# Learned estimates of DFT results for materials that may not exist

tetragonal PbGe2O6 (P42/mnm) was studied in ML-r²SCAN, quasi-harmonic to first order, where its mean linear thermal expansion coefficient at room temperature from r2SCAN equals 6.2 ×10⁻⁶ K⁻¹.